Surrogate-model predictions

{"formula": "4H-SiC", "sg": "P63mc", "case": "single B atom replacing C and Al occupying one C site on neighbouring sites", "xc": "surrogate HSE06", "pair binding energy (Al_C(+2) + B_C(0) → Al_C–B_C(+2)) [eV]": 1.26}
{"formula": "alpha-Al2O3", "sg": "R-3c", "case": "Hf_Al substitution paired with sulfur in place of one oxygen atom", "xc": "estimated HSE06", "binding energy (positive if they attract) (between neutral defects) [eV]": 0.36}
{"formula": "Hf0.5Zr0.5O2 in hafnia's polar orthorhombic form, with Hf and Zr in alternate (001) planes", "case": "one Ca atom in place of a host Hf atom immediately neighbouring the Ti_Zr substitutional defect", "xc": "estimated HSE06", "energy released by the reaction Ca_Hf(-2) + Ti_Zr(-1) → Ca_Hf–Ti_Zr(-3) [eV]": -0.2}
{"formula": "c-elemental silicon", "case": "pair made of a N interstitial defect and a substitutional vanadium atom", "xc": "ML-estimated HSE06", "binding energy (positive means attraction) for (vanadium_Si–Nᵢ)[0] formed from vanadium_Si[0] + Nᵢ[0] [eV]": 1.51}
{"formula": "bixbyite In2O3", "case": "Be on In's site next to Mg on In's site", "xc": "ML-HSE06", "Fermi-level-dependent binding energy at the host's own trapped hole's level [eV]": 0.83}
{"formula": "HfO2", "sg": "Pca21", "case": "complex of N replacing an O atom and a vacancy on the O site", "xc": "surrogate HSE06", "binding energy associated with N_O(+1) + v_O(+2) → N_O–v_O(+3) [eV]": 0.34}
{"formula": "wurtzite ZnO", "case": "Cl on O's site next to Ga on O's site", "xc": "ML-predicted HSE06", "fixed-charge binding energy (q = +2) [eV]": -0.14}
{"formula": "alpha-SnO", "sg": "P4/nmm", "case": "vacancy on the O sublattice directly beside the C-on-O substitution", "xc": "surrogate HSE06", "binding energy (positive if they attract) (Fermi level at the conduction band's bottom) [eV]": 0.55}
{"formula": "monoclinic ZrO2", "case": "In in place of one Zr atom next to substitutional Re on the Zr sublattice", "xc": "ML-estimated HSE06", "pair binding energy at total charge -1 [eV]": 0.09}
{"formula": "β-Si3N4", "case": "Ga at a site normally held by Si and B occupying one Si site on neighbouring sites", "xc": "estimated HSE06", "stabilization energy of the pair in B_Si(0) + Ga_Si(-1) → B_Si–Ga_Si(-1) [eV]": 0.31}
{"formula": "wurtzite GaN", "case": "Ta on Ga's site next to Y on Ga's site", "xc": "ML-HSE06", "charge-neutral pair binding energy [eV]": 0.26}
{"formula": "wurtzite AlN", "case": "nearest-neighbour configuration of one O atom in an interstitial position and Ti on the Al sublattice", "xc": "estimated HSE06", "binding energy at E_F = the conduction band's bottom [eV]": 0.12}